Estimated by a model fitted to DFT

estimated HSE06 run on wurtzite GaN (P63mc), Na_Ga-As_N finished: pairing energy for As_N^{×} + Na_Ga′ -> (As_N-Na_Ga)′ (positive if bound) = 0.9 eV
estimated HSE06 run on 4H-SiC, Co_i-B_Si finished: pairing energy for B_Si′ + Co_i^{•} -> (B_Si-Co_i)^{×} (positive if bound) = 1.43 eV
surrogate HSE06 run on ferroelectric orthorhombic HfO2, Na_i-Ta_Hf finished: pairing energy for Ta_Hf′′′′ + Na_i^{×} -> (Ta_Hf-Na_i)′′′′ (positive if bound) = 1.47 eV
surrogate HSE06 run on rutile GeO2 (P42/mnm), F on O's site next to W on Ge's site finished: pairing energy for F_O^{•} + W_Ge^{×} -> (F_O-W_Ge)^{•} (positive if bound) = 0.25 eV
ML-predicted HSE06 run on baddeleyite (ZrO2), O_i-Ca_Zr finished: pairing energy for Ca_Zr′′ + O_i′′ -> (Ca_Zr-O_i)′′′′ (positive if bound) = -0.32 eV
ML-HSE06 run on alpha-Al2O3 (R-3c), complex of vanadium in an interstitial position and Mg on the Al site finished: pairing energy for neutral pair from neutral constituents (positive if bound) = 6.3 eV
ML-estimated HSE06 run on diamond cubic Si (Fd-3m), C on Si's site next to interstitial K finished: pairing energy for C_Si^{×} + K_i^{•} -> (C_Si-K_i)^{•} (positive if bound) = -0.21 eV
ML-estimated HSE06 run on low quartz (SiO2), N_i-Sn_Si finished: pairing energy for Sn_Si^{×} + N_i^{••} -> (Sn_Si-N_i)^{••} (positive if bound) = 0.42 eV
ML-estimated HSE06 run on wurtzite AlN (P63mc), O_i-Ta_Al finished: pairing energy for n-type limit, E_F = E_c (positive if bound) = 0.77 eV
ML-estimated HSE06 run on A-type La2O3, Mg_La-F_O finished: pairing energy for F_O^{•} + Mg_La′ -> (F_O-Mg_La)^{×} (positive if bound) = 0.42 eV
estimated HSE06 run on 2H-MoS2 (P63/mmc), Te_S-C_Mo finished: pairing energy for C_Mo′′ + Te_S^{×} -> (C_Mo-Te_S)′′ (positive if bound) = 0.68 eV
ML-estimated HSE06 run on beta-Ga2O3 (C2/m), Ni_i-Zr_Ga finished: pairing energy for Zr_Ga^{•} + Ni_i^{•} -> (Zr_Ga-Ni_i)^{••} (positive if bound) = -0.5 eV
ML-estimated HSE06 run on ordered Hf0.5Zr0.5O2 (Pc), S_O-C_Hf, compositionally ordered alloy finished: pairing energy for Fermi level at the host's own trapped hole's level (positive if bound) = 3.13 eV